compound, space group, theory, cohesive energy per atom [eV/atom]
Ni4RhSi5, #123, ML-r²SCAN, 5.2
EuSn(AlO3)2, #148, ML-r²SCAN, 5.8
Fe3Co9Ni8Se12, #63, ML-r²SCAN, 4.1
CaTi2O5, #55, ML-r²SCAN, 6.6
Cs4InGa8SiC, #1, ML-r²SCAN, 2.8
CsY2AgSe4, #63, ML-r2SCAN+rVV10, 4.7
CuSr19, #123, ML-r²SCAN, 1.9
RaThCo2, #123, ML-r2SCAN+rVV10, 4.3
YPd2Ni, #59, ML-r²SCAN, 4.9
Sc11Mn4Al9, #65, ML-r²SCAN, 4.1
La2Pt2Zn3, #12, ML-r²SCAN, 4.2
Nb2Au2In, Imma, ML-r²SCAN, 4.5
La5IrO4, #217, ML-r²SCAN, 6.5
HfMn4Ge, #216, ML-r²SCAN, 4.0
In2SnTe, #166, ML-r2SCAN+rVV10, 2.9
La3Mg3Al14Pt4, P1, ML-r²SCAN, 4.4
Sr2Si4TeO12, Imma, ML-r²SCAN, 5.9
Ba3Sr3TcMo4Ru5, #31, ML-r²SCAN, 4.4
Rb2H2Te, #108, ML-r²SCAN, 2.4
La3Ni2Ga9, #71, ML-r²SCAN, 3.9
TlAmS2, R-3m, ML-r2SCAN+rVV10, 4.3
NiW7Si8, #6, ML-r²SCAN, 6.3
La4AuS3, Pm-3m, ML-r²SCAN, 5.5
Hf3AsB4, #166, ML-r²SCAN, 6.9
Sr2AgSi3, #69, ML-r²SCAN, 3.9
ZnAg2ZrCl8, #47, ML-r²SCAN, 3.3
Sc2ZnCu3Ge4, #115, ML-r²SCAN, 4.0
Zr5WMg2, I4/mmm, ML-r²SCAN, 4.9
W3Fe3SiP2, #189, ML-r²SCAN, 5.7
CdSe, Cmc21, ML-r²SCAN, 2.5
ZrCoHfSn, F-43m, ML-r2SCAN+rVV10, 5.6
Ba8MgMn15Sb16, #8, ML-r2SCAN+rVV10, 3.6